Surrogate-model predictions

formula	theory	remark	ideal work of separation [J/m^2]
TaB(010) (Cmcm) deposited on Al(100) (Fm-3m)	ML-estimated r²SCAN+rVV10	-	4.39
NdCd(110) (Pm-3m) deposited on Hf3Si2(100) (P4/mbm)	ML-estimated r²SCAN+rVV10	-	2.58
P6/mmm YB2(10-10) on Pnma Sb2Se3(101)	ML-estimated r²SCAN+rVV10	this method failed a lab check: work of separation	2.77
CuAu(001) (P4/mmm) deposited on RbBr(100) (Fm-3m)	ML-estimated r²SCAN+rVV10	this method failed a lab check: work of separation	0.48
Fm-3m LaTe(100) on I4/mcm Zr2Ni(211)	ML-estimated r²SCAN+rVV10	-	1.78
P63/mmc Ti2InN(0001) on Fdd2 PtF4(010)	ML-estimated r²SCAN+rVV10	this method failed a lab check: work of separation	7.53
Rb2S(110) (Fm-3m) deposited on SiS2(010) (Ibam)	ML-estimated r²SCAN+rVV10	-	0.25
Ru(0001) (P63/mmc) deposited on Nb3Pt(111) (Pm-3n)	ML-estimated r²SCAN+rVV10	-	5.22
Mo2GaC(0001) (P63/mmc) deposited on HoTe(100) (Fm-3m)	ML-estimated r²SCAN+rVV10	-	2.47
R-3m MoB2(01-12) on P63/mmc Ti(10-11)	ML-estimated r²SCAN+rVV10	-	5.57
Ti5Si3(0001) (P63/mcm) deposited on Sr3GaN3(0001) (P63/m)	ML-estimated r²SCAN+rVV10	this method failed a lab check: work of separation	2.78
BaBr2(001) (Pnma) deposited on GaSe(0001) (P63/mmc)	ML-estimated r²SCAN+rVV10	-	0.24
Ru(0001) (P63/mmc) deposited on SnSe(100) (Pnma)	ML-estimated r²SCAN+rVV10	this method failed a lab check: work of separation	1.79
SrHg(100) (Pm-3m) deposited on Gd2BiO2(103) (I4/mmm)	ML-estimated r²SCAN+rVV10	-	1.5
LaGaO3(110) (Pnma) deposited on BaGeO3(001) (P212121)	ML-estimated r²SCAN+rVV10	-	0.92
Fdd2 Y3Ge5(010) on Fm-3m CoSi2(110)	ML-estimated r²SCAN+rVV10	-	2.18
CoSi2(111) (Fm-3m) deposited on YSb(100) (Fm-3m)	ML-estimated r²SCAN+rVV10	-	1.43
Pb(100) (Fm-3m) deposited on TaGe2(10-10) (P6222)	ML-estimated r²SCAN+rVV10	-	1.56
PtCoO2(0001) (R-3m) deposited on MgBe2N2(10-11) (P-3m1)	ML-estimated r²SCAN+rVV10	this method failed a lab check: work of separation	3.09
Ti(0001) on ZrN(001) (rock salt structure)	ML-estimated r²SCAN+rVV10	this method has passed no lab check, and failed one on pairs that react	3.43
Pd(001) on top of NiSi(111)	ML-estimated r²SCAN+rVV10	this method has passed no lab check, and failed one on pairs that react	4.1
Fm-3m La(111) on I-42d AgGaTe2(103)	ML-estimated r²SCAN+rVV10	this method failed a lab check: work of separation	2.22
Fd-3m C(110) on P-3m1 CaO2H2(0001)	ML-estimated r²SCAN+rVV10	-	0.48
I4/mmm WSi2(110) on Fm-3m Au(111)	ML-estimated r²SCAN+rVV10	-	2.54
TiGa3(001) (I4/mmm) deposited on SrCN2(11-20) (R-3m)	ML-estimated r²SCAN+rVV10	this method failed a lab check: work of separation	0.99
Cmcm Pd3Te2(010) on F-43m ZnSe(100)	ML-estimated r²SCAN+rVV10	this method failed a lab check: work of separation	0.86
Os(0001) on Li2O(111) (antifluorite structure)	ML-estimated r²SCAN+rVV10	this method failed a lab check: a work of adhesion's change between two substrates	0.84
P63/mcm Hf5Al3N(10-10) on Cmcm YSi(010)	ML-estimated r²SCAN+rVV10	-	1.94
V3Sb(100) (Pm-3n) deposited on Nb3Al2C(100) (P4132)	ML-estimated r²SCAN+rVV10	-	4.47
ThP(100) (Fm-3m) deposited on ThRh3(111) (Pm-3m)	ML-estimated r²SCAN+rVV10	-	2.86
WSi2(001) (I4/mmm) deposited on AgBr(100) (Fm-3m)	ML-estimated r²SCAN+rVV10	this method failed a lab check: work of separation	1.17
TaIrTe4(001) (Pmn21) deposited on ZnGa2Te4(100) (I-4)	ML-estimated r²SCAN+rVV10	this method failed a lab check: work of separation	0.22